Estimates for ideal, clean interfaces

Formula, Functional, Remark, Work of separation [J/m²]
LaCuOS (001) on top of La4Ti3O12 (10-14), estimated r2SCAN+rVV10, -, 1.3
TbHg (110) on top of LuS (100), estimated r2SCAN+rVV10, -, 1.5
P4/mmm MnIr(101) on P312 SrGeTeO6(11-20), estimated r2SCAN+rVV10, this method failed a lab check: work of separation, 2.5
Sr (111) coating on Ta-terminated TaB2 (0001) (aluminium diboride type), estimated r2SCAN+rVV10, "this method has passed no lab check, and failed one on pairs that react", 2
Nb2Se (100) on top of Ag2SeO4 (011), estimated r2SCAN+rVV10, this method failed a lab check: work of separation, 1.8
Ti2InN (0001) on top of c-BN (110), estimated r2SCAN+rVV10, this method failed a lab check: work of separation, 3.8
Cu3Al (001) on top of Cu6Sn5 (110), estimated r2SCAN+rVV10, -, 2.5
Hf5Si3 (10-10) on top of Zr5Te4 (100), estimated r2SCAN+rVV10, -, 1.8
Sc (0001) coating on Ga-terminated Ti2GaC (0001) (211 MAX type), estimated r2SCAN+rVV10, "this method has passed no lab check, and failed one on pairs that react", 3.4
ScPtSb (110) on top of MgSe2 (110), estimated r2SCAN+rVV10, -, 1.8
R-3m PtCoO2(0001) on Pm-3m HfRu(110), estimated r2SCAN+rVV10, -, 6.3
Bi (0001) on top of CoPt (101), estimated r2SCAN+rVV10, -, 1.3
As2Se3 (010) on top of FeGa3 (001), estimated r2SCAN+rVV10, -, 1
Im-3m Ta(110) on Pm-3m SrTl(100), estimated r2SCAN+rVV10, -, 2.4
Ag (110) on top of Sr2NI (0001), estimated r2SCAN+rVV10, this method failed a lab check: work of separation, 0.4
cubic CdS (100) on top of SnF3 (100), estimated r2SCAN+rVV10, -, 0.6